Surrogate-model predictions

silicon, first-neighbour pair formed by one F atom in an interstitial position and the Li interstitial | ML-estimated HSE06 | binding energy associated with F_i(+1) + Li_i(+1) → F_i–Li_i(+2): -0.14 eV